ML-r2SCAN with HSE06 band edges gives RuB₂ on a β-Ga₂O₃(001) substrate (remark: this method failed a lab check) an n-type barrier height of 0.30 eV. ML-r2SCAN with HSE06 band edges gives Hf on an AlN(101̄0) substrate (remark: this method failed a lab check) an n-type barrier height of 2.48 eV. ML-r2SCAN with HSE06 band edges gives TaPd2 on Ge(111) (remark: this method failed a lab check) an n-type barrier height of 0.62 eV. ML-r2SCAN with HSE06 band edges gives HfSn on a GaP(001) substrate (remark: this method failed a lab check) an n-type barrier height of 1.02 eV. ML-r2SCAN with HSE06 band edges gives Pt₃Sn on a F-terminated diamond(110) substrate (remark: this method failed a lab check) an n-type barrier height of 1.15 eV. ML-r2SCAN with HSE06 band edges predicts that Fe₅Si₃ on a Ge(001) substrate (remark: this method failed a lab check) has an n-type barrier height of 0.58 eV. ML-r2SCAN with HSE06 band edges gives NbCrN on an α-Ga₂O₃(0001) substrate (remark: this method failed a lab check) an n-type barrier height of 0.49 eV. ML-r2SCAN with HSE06 band edges predicts that CaSi on an AlN(0001̄) substrate (remark: this method failed a lab check) has an n-type barrier height of 3.01 eV. ML-r2SCAN with HSE06 band edges gives TaNi₃ on a Si(110) substrate (remark: this method failed a lab check) an n-type barrier height of 0.52 eV. ML-r2SCAN with HSE06 band edges gives PdBi₂ on a CdSe(0001̄) substrate (remark: this method failed a lab check) an n-type barrier height of 0.18 eV. ML-r2SCAN with HSE06 band edges predicts that PdGe on a GaN(0001̄) substrate (remark: this method failed a lab check) has an n-type barrier height of 1.33 eV. ML-r2SCAN with HSE06 band edges gives PtBi on a GaN(101̄0) substrate (remark: this method failed a lab check) an n-type barrier height of 1.46 eV. ML-r2SCAN with HSE06 band edges predicts that BaSi on a GaN(0001) substrate (remark: this method failed a lab check) has an n-type barrier height of 0.35 eV. ML-r2SCAN with HSE06 band edges gives V3Si on c-BN(110) (remark: this method failed a lab check) an n-type barrier height of 3.08 eV. ML-r2SCAN with HSE06 band edges predicts that RhO₂ on an AlGaAs₂(001) substrate (remark: this method failed a lab check) has an n-type barrier height of 1.51 eV. ML-r2SCAN with HSE06 band edges gives NbIr on a 4H-SiC(0001̄) substrate (remark: this method failed a lab check) an n-type barrier height of 1.07 eV. ML-r2SCAN with HSE06 band edges predicts that ZrNi2Si2 on In2AsP(110) (remark: this method failed a lab check) has an n-type barrier height of -0.09 eV. ML-r2SCAN with HSE06 band edges gives Ca3Au on Si(001) (remark: this method failed a lab check) an n-type barrier height of 0.15 eV. ML-r2SCAN with HSE06 band edges gives WB₂ on a Ga₂AsP(001) substrate (remark: this method failed a lab check) an n-type barrier height of 0.95 eV. ML-r2SCAN with HSE06 band edges gives RhPb on an AlSb(110) substrate (remark: this method failed a lab check) an n-type barrier height of 0.98 eV. ML-r2SCAN with HSE06 band edges predicts that AuSn on a Ge(110) substrate (remark: this method failed a lab check) has an n-type barrier height of 0.68 eV. ML-r2SCAN with HSE06 band edges gives RhPb₂ on a Ge(001) substrate (remark: this method failed a lab check) an n-type barrier height of 0.65 eV. ML-r2SCAN with HSE06 band edges gives TaPd2 on CdZnTe2(001) (remark: this method failed a lab check) an n-type barrier height of 0.79 eV. ML-r2SCAN with HSE06 band edges gives Be on a H-terminated diamond(110) substrate (remark: this method failed a lab check) an n-type barrier height of 4.91 eV. ML-r2SCAN with HSE06 band edges predicts that NbPd₃ on a 4H-SiC(0001̄) substrate (remark: this method failed a lab check) has an n-type barrier height of 1.18 eV. ML-r2SCAN with HSE06 band edges gives YCu₅ on an InGaAs₂(001) substrate (remark: this method failed a lab check) an n-type barrier height of -0.30 eV. ML-r2SCAN with HSE06 band edges gives Pt₇Cu on a GaN(101̄0) substrate (remark: this method failed a lab check) an n-type barrier height of 1.49 eV. ML-r2SCAN with HSE06 band edges predicts that Ta₃Sn on a GaAs(001) substrate (remark: this method failed a lab check) has an n-type barrier height of 0.67 eV. ML-r2SCAN with HSE06 band edges predicts that MoN on a 6H-SiC(0001̄) substrate (remark: this method failed a lab check) has an n-type barrier height of 1.35 eV. ML-r2SCAN with HSE06 band edges predicts that HfB₂ on a β-Ga₂O₃(001) substrate (remark: this method failed a lab check) has an n-type barrier height of 0.12 eV. ML-r2SCAN with HSE06 band edges predicts that VSb₂ on an AlP(110) substrate (remark: this method failed a lab check) has an n-type barrier height of 0.83 eV. ML-r2SCAN with HSE06 band edges gives Ru₂Si on a GaAs(001) substrate (remark: this method failed a lab check) an n-type barrier height of 0.67 eV.